# Estimates from a network trained on simulations for materials that may not exist (not first-principles results)

Calculations on a neutral Cu vacancy in Ba2PtCu [P63/mmc] (Cu-rich) with ML-DFT (r2SCAN) yield a formation energy of 0.34 eV. With ML-DFT (r2SCAN), we obtain for a neutral copper vacancy in SnCuRu2 [Pma2, No. 28] (in the copper-rich limit) a formation energy of 0.78 eV. With ML-DFT (r2SCAN), we obtain for a neutral Pt vacancy in Pt2Pd5 [C2/m] (Pt-rich) a formation energy of 1.12 eV. With ML-r2SCAN+rVV10, we obtain for a neutral indium vacancy in In2Mg8Sb [C2/m, No. 12] (in the indium-rich limit) a formation energy of 0.83 eV. With ML-r2SCAN+U, we obtain for a neutral oxygen vacancy in ZrNi2O4 [P1, No. 1] (in the oxygen-rich limit) a formation energy of 4.96 eV. Calculations on a neutral nitrogen vacancy in Ta2HfKN4 [P-3m1, No. 164] (in the nitrogen-rich limit) with ML-DFT (r2SCAN) yield a formation energy of 3.11 eV. With ML-DFT (r2SCAN), we obtain for a neutral lithium vacancy in Ga2AgLiS4 [Pmn21, No. 31] (in the lithium-rich limit) a formation energy of 3.38 eV. With ML-r2SCAN+rVV10, we obtain for a neutral oxygen vacancy in C10H12CuN2O8S2 [P21/c, No. 14] (in the oxygen-rich limit) a formation energy of 2.23 eV. Calculations on a neutral nitrogen vacancy in Tb4RbCN3 [P63/mmc, No. 194] (in the nitrogen-rich limit) with ML-DFT (r2SCAN) yield a formation energy of 3.38 eV. With ML-DFT (r2SCAN), we obtain for a neutral In vacancy in CaInBi15Pt4 [Pm] (In-rich) a formation energy of 0.82 eV. With ML-DFT (r2SCAN), we obtain for a neutral rhenium vacancy in Re4Nb3TaO24 [P21, No. 4] (in the rhenium-rich limit) a formation energy of 9.42 eV. With ML-DFT (r2SCAN), we obtain for a neutral oxygen vacancy in Rh3GaO6 [R-3, No. 148] (in the oxygen-rich limit) a formation energy of 3.35 eV. With ML-DFT (r2SCAN), we obtain for a neutral Zr vacancy in Zr2TlPt [Cmcm] (Zr-rich) a formation energy of 2.18 eV. Calculations on a neutral tellurium vacancy in Zn2BeTe3 [Cc, No. 9] (in the tellurium-rich limit) with ML-r2SCAN+rVV10 yield a formation energy of 3.47 eV. Calculations on a neutral nickel vacancy in Pd9Ni3Zr4 [Amm2, No. 38] (in the nickel-rich limit) with ML-DFT (r2SCAN) yield a formation energy of 1.47 eV. With ML-r2SCAN+rVV10, we obtain for a neutral Se vacancy in Rb5NaO2Se [P4/mmm] (Se-rich) a formation energy of 4.32 eV. Calculations on a neutral indium vacancy in InRu2Sm [Pmma, No. 51] (in the indium-rich limit) with ML-DFT (r2SCAN) yield a formation energy of 1.94 eV. With ML-DFT (r2SCAN), we obtain for a neutral nitrogen vacancy in NbTiN2 [P4/mmm, No. 123] (in the nitrogen-rich limit) a formation energy of 1.72 eV. Calculations on a neutral S vacancy in CuBi2S4O16 [P-1] (S-rich) with ML-DFT (r2SCAN) yield a formation energy of 8.14 eV. Calculations on a neutral zinc vacancy in Zn7Tl2I12Cl6 [P2/m, No. 10] (in the zinc-rich limit) with ML-r2SCAN+rVV10 yield a formation energy of 2.44 eV. Calculations on a neutral aluminum vacancy in TaAlPd3Se4 [P-43m, No. 215] (in the aluminum-rich limit) with ML-r2SCAN+rVV10 yield a formation energy of 2.94 eV. With ML-DFT (r2SCAN), we obtain for a neutral nitrogen vacancy in ReSmCs2N4 [P21/m, No. 11] (in the nitrogen-rich limit) a formation energy of 2.81 eV. Calculations on a neutral calcium vacancy in Zn6CaSi2 [P4/mmm, No. 123] (in the calcium-rich limit) with ML-DFT (r2SCAN) yield a formation energy of 2.86 eV. Calculations on a neutral tellurium vacancy in Sn2TeSe [Pm, No. 6] (in the tellurium-rich limit) with ML-r2SCAN+rVV10 yield a formation energy of 2.04 eV. With ML-DFT (r2SCAN), we obtain for a neutral hafnium vacancy in HfNb2 [P42/mnm, No. 136] (in the hafnium-rich limit) a formation energy of 3.37 eV. With ML-DFT (r2SCAN), we obtain for a neutral strontium vacancy in LaSrSi4N7 [P63mc, No. 186] (in the strontium-rich limit) a formation energy of 7.02 eV. With ML-r2SCAN+U, we obtain for a neutral barium vacancy in FeBiBa2O5 [P-31m, No. 162] (in the barium-rich limit) a formation energy of 7.27 eV. With ML-r2SCAN+rVV10, we obtain for a neutral aluminum vacancy in silver aluminum diselenide [R-3m, No. 166] (in the aluminum-rich limit) a formation energy of 4.68 eV. Calculations on a neutral Se vacancy in Tb3Se4 [I-43d] (Se-rich) with ML-r2SCAN+rVV10 yield a formation energy of 3.70 eV. With ML-DFT (PBEsol), we obtain for a neutral oxygen vacancy in KDP-type ADA (in the oxygen-rich limit) a formation energy of 1.61 eV. Calculations on a neutral nitrogen vacancy in Ti6AsN4 [Cmcm, No. 63] (in the nitrogen-rich limit) with ML-DFT (r2SCAN) yield a formation energy of 3.24 eV. Calculations on a neutral protactinium vacancy in TiPa5Sb3 [P63/mcm, No. 193] (in the protactinium-rich limit) with ML-DFT (r2SCAN) yield a formation energy of 0.95 eV.